Surrogate-model predictions

triiron aluminide (111) on a Pt2Ge3(100) substrate
functional: ML-estimated r²SCAN+rVV10
work of separation: 3.8 J/m²

LiPd(10-10) on a germanium(100) substrate
functional: ML-estimated r²SCAN+rVV10
remark: this method failed a lab check: work of separation
work of separation: 3.07 J/m²

indium(101) on a Sr2Nb5O9(001) substrate
functional: ML-estimated r²SCAN+rVV10
work of separation: 0.91 J/m²

tantalum phosphide (001) on a Nb21S8(100) substrate
functional: ML-estimated r²SCAN+rVV10
work of separation: 4.49 J/m²

NbIr(101) on a magnesium hydride (110) substrate
functional: ML-estimated r²SCAN+rVV10
remark: this method failed a lab check: work of separation
work of separation: 2.33 J/m²

PdCoO2(01-15) on a lithium hydride (100) substrate
functional: ML-estimated r²SCAN+rVV10
remark: this method failed a lab check: work of separation
work of separation: 1.96 J/m²

AlB2-type yttrium disilicide (11-20) on a copper indium diselenide (101) substrate
functional: ML-estimated r²SCAN+rVV10
remark: this method failed a lab check: work of separation
work of separation: 0.84 J/m²

LaMg(110) on a LaRu2(100) substrate
functional: ML-estimated r²SCAN+rVV10
work of separation: 2.66 J/m²

Pbam Ru5Si3(110) on P-3m1 BaMg2As2(0001)
functional: ML-estimated r²SCAN+rVV10
remark: this method failed a lab check: work of separation
work of separation: 2.27 J/m²

Fm-3m VN(100) on R-3m PtCoO2(01-12)
functional: ML-estimated r²SCAN+rVV10
work of separation: 1.69 J/m²

LuMg(100) on an Ag3Sn(001) substrate
functional: ML-estimated r²SCAN+rVV10
work of separation: 2.61 J/m²

diplatinum silicide (112) on an AuSn(10-11) substrate
functional: ML-estimated r²SCAN+rVV10
work of separation: 2.04 J/m²